# Learned estimates of DFT results for known or invented materials

| compound | symmetry | method | lowest plasmon [eV] |
|---|---|---|---|
| K3Fe2Sn7 | Cmmm, #65 | ML-r²SCAN | 12 |